Surrogate-model predictions

Pmmn Cu3Ge(100) on P63/mmc MoTe2(0001) | surrogate r²SCAN+rVV10 (remark: this method failed a lab check: work of separation) | interfacial work of separation: 0.71 J m-2
Pm-3n W(110) on Ia-3 Ho2O3(110) | surrogate r²SCAN+rVV10 (remark: this method failed a lab check: work of separation) | interfacial work of separation: 2.54 J m-2
RuAl(110) on YPO4(100) (zircon structure) | surrogate r²SCAN+rVV10 (remark: this method failed a lab check: a work of adhesion's change between two substrates) | interfacial work of separation: 0.81 J m-2
tetragonal hafnium dihydride (112)/cubic magnesium stannide (110) | surrogate r²SCAN+rVV10 (remark: this method failed a lab check: work of separation) | interfacial work of separation: 1.65 J m-2
tetragonal copper gallium diselenide (110)/rhombohedral SmSI(0001) | surrogate r²SCAN+rVV10 | interfacial work of separation: 0.19 J m-2
Cmcm VB(001) on R-3m TlBiS2(0001) | surrogate r²SCAN+rVV10 (remark: this method failed a lab check: work of separation) | interfacial work of separation: 0.75 J m-2
tetragonal ditantalum boride (101)/rhombohedral bismuth(01-12) | surrogate r²SCAN+rVV10 | interfacial work of separation: 2.46 J m-2
monoclinic bismuth diselenide (10-1)/tetragonal Sm2O2Te(101) | surrogate r²SCAN+rVV10 | interfacial work of separation: 0.99 J m-2
Imma BaAg2(011) on P-6m2 LiPd(0001) | surrogate r²SCAN+rVV10 | interfacial work of separation: 1.97 J m-2
tetragonal tin(110)/hexagonal PtSn(10-11) | surrogate r²SCAN+rVV10 | interfacial work of separation: 2.2 J m-2
P-6m2 MoC(11-20) on Fm-3m Al(111) | surrogate r²SCAN+rVV10 | interfacial work of separation: 3.85 J m-2
cubic potassium(110)/tetragonal cadmium tin arsenide (110) | surrogate r²SCAN+rVV10 (remark: this method failed a lab check: work of separation) | interfacial work of separation: 1.17 J m-2
P63/mmc Nb2GaC(0001) on I41/amd YSi2(001) | surrogate r²SCAN+rVV10 | interfacial work of separation: 4.22 J m-2
cubic vanadium nitride (100)/cubic lead(110) | surrogate r²SCAN+rVV10 | interfacial work of separation: 0.85 J m-2
cubic LuIr2(111)/hexagonal lead iodide (0001) | surrogate r²SCAN+rVV10 (remark: this method failed a lab check: work of separation) | interfacial work of separation: 0.97 J m-2
Pm-3m SrHg(100) on I41/amd YSi2(101) | surrogate r²SCAN+rVV10 | interfacial work of separation: 1.79 J m-2
I4/mcm Nb5Si3(100) on I4/mcm Mo5Si3(100) | surrogate r²SCAN+rVV10 | interfacial work of separation: 5.92 J m-2
P42/mnm TaO2(100) on P6222 NbGe2(0001) | surrogate r²SCAN+rVV10 | interfacial work of separation: 1.56 J m-2
hexagonal ruthenium(0001)/hexagonal titanium silicon carbide (0001) | surrogate r²SCAN+rVV10 | interfacial work of separation: 5.53 J m-2
I4/m Ta4N5(001) on Pa-3 MgTe2(100) | surrogate r²SCAN+rVV10 (remark: this method failed a lab check: work of separation) | interfacial work of separation: 1.01 J m-2
hexagonal cadmium(10-11)/rhombohedral copper gallium oxide (01-12) | surrogate r²SCAN+rVV10 (remark: this method failed a lab check: work of separation) | interfacial work of separation: 0.82 J m-2
cubic lanthanum dihydride (111)/rhombohedral bismuth(0001) | surrogate r²SCAN+rVV10 | interfacial work of separation: 0.89 J m-2
orthorhombic diniobium carbide (100)/hexagonal zirconium monotelluride (11-20) | surrogate r²SCAN+rVV10 | interfacial work of separation: 2.46 J m-2
rhombohedral nickel(II) sulfide (11-20)/orthorhombic Ir3Si4(100) | surrogate r²SCAN+rVV10 | interfacial work of separation: 1.71 J m-2
orthorhombic AgCd2GaS4(100)/cubic ScAuSn(110) | surrogate r²SCAN+rVV10 | interfacial work of separation: 1.46 J m-2
tetragonal diplatinum silicide (100)/rhombohedral CaSnF6(01-12) | surrogate r²SCAN+rVV10 (remark: this method failed a lab check: work of separation) | interfacial work of separation: 0.47 J m-2
trigonal tantalum hemicarbide (0001)/orthorhombic yttrium monosilicide (001) | surrogate r²SCAN+rVV10 | interfacial work of separation: 3.17 J m-2
cubic zirconium carbide (100)/tetragonal CdZnTe2(100) [zincblende (110)] | surrogate r²SCAN+rVV10 (remark: this method failed a lab check: work of separation) | interfacial work of separation: 0.66 J m-2
tetragonal Pd4Se(100)/cubic yttrium nitride (100) | surrogate r²SCAN+rVV10 (remark: this method failed a lab check: work of separation) | interfacial work of separation: 2.33 J m-2
Fddd TiSi2(001) on Pm-3m ScPd3(111) | surrogate r²SCAN+rVV10 | interfacial work of separation: 3.71 J m-2
orthorhombic TaNi3(100)/orthorhombic diniobium carbide (100) | surrogate r²SCAN+rVV10 | interfacial work of separation: 4.21 J m-2
P6/mmm La10Si8O3(10-10) on P63/mmc Na3Sb(10-10) | surrogate r²SCAN+rVV10 (remark: this method failed a lab check: work of separation) | interfacial work of separation: 0.88 J m-2